Estimates, from a fitted model

# ML-estimated energy gap [eV]; ML-estimated bulk modulus B [GPa]
Ag2.06Mg1.02Si0.0855Ge0.4845O0.41Se4 = 1.56, 42.6
Cs0.6Rb0.4CeSe2 = 2.37, 31.5
Zn0.68S0.55Ga0.32P0.45 = 2.53, 77
Ba0.98Eu0.02Fe1.79Se3 = 0.22, 31.1
Rb5KSi2CoO8 = 3.35, 46.8
TmCu3Se3 = 0.90, 67
Mg3H14Se3N2O16 (Cmc21) = 5.34, 33.5
LaK3Br6 = 5.19, 14.3
Eu3P2S8 = 2.33, 40.2
FeCsI3 = 2.38, 13.4
Cu2SbS0.12Se3.88 = 0.67, 40.6
EuLiAsO4 = 2.86, 82
Bi6RuBr10 = 0.95, 20.6
Ti4Ba2S9F2 = 1.17, 53
LuV5Se14 = 0.24, 43.9
Dy2V2TeO10 = 3.14, 107
MoNa3O4 = 1.80, 48.3
InY3S6 = 2.25, 75
Cu1.95Zn1.1Sn0.9408Ge0.0192Se4 = 1.03, 61
Rb2AgLaCl4.2Br1.8 = 4.60, 21.6
NaMg4P3 = 1.98, 48.6
AuSnRbS3 = 2.36, 17.2
Sn2MgO5 = 3.96, 159
Mo0.4W0.6S0.62Se1.38 = 1.68, 52
TaScEu2O7 = 3.13, 164
Sr2Ba0.2Mn0.8Ge2S6O = 3.12, 48.1
SnLiNa3Se4 = 2.20, 22.5
Hg4Sb2I3 = 1.47, 23.1
GaNaO4Zn2 = 3.63, 102
Mg3Ge50N8 = 0.83, 75
NbPrO4 = 4.52, 132
PbSe0.1S0.9 = 0.45, 52